Estimates, from a fitted model

Columns: ML-estimated band gap [electron-volts]; ML-estimated bulk modulus [GPa]; ML-estimated room-temperature thermal conductivity [W/(m K)]; ML-estimated low-frequency dielectric constant; ML-estimated formation enthalpy [eV atom⁻¹]
Sr₀.₈₉₃Ba₀.₀₄₇Mn₀.₈₁Te₁.₁₇O₆ is 2.2, 94, 3.1, 11, -1.97
R-3m KY0.5Dy0.5S2 is 3.8, 46.9, 3.0, 11, -2.17
Se₀.₀₃S₀.₉₇O₃ is 6.3, 12.2, 2.6, 5.0, -1.18
Cl6 Rb2 Sm2 is 1.9, 22.8, 4.9, 7.6, -2.37
Ga0.92B0.08N is 3.5, 210, 23, 10, -0.73
Ag1 O4 P1 Rb2 is 3.6, 38.0, 0.9, 7.4, -2.05
Co1 Cr1 Gd2 O6 is 1.4, 168, 2.8, 18, -2.87
O6 Sc1 Si2 Tl1 is 4.9, 97, 2.6, 10, -3.00
Ba1 Bi1 Na1 Se3 is 1.1, 31.0, 0.52, 28, -1.23
Zn₃Mn₀.₉Cu₀.₁Te₄ is 2.1, 44.7, 3.6, 10, -0.56
Br1 Ce1 O4 Y2 is 2.9, 90, 2.8, 14, -3.67
Ba2PtN2 is 0.65, 60, 2.2, 23, -0.71
Ca1 K2 O12 V4 is 2.9, 41.3, 1.8, 9, -2.55
Ta₀.₉₉Nb₀.₀₁BiO₄ is 3.0, 112, 1.6, 57, -2.33
Br1 F3 Hg3 Se1 is 2.6, 36.7, 0.48, 16, -1.15
In₀.₈₉Ga₀.₁₁As (F4̄3m, No. 216) is 0.49, 60, 8, 15, -0.29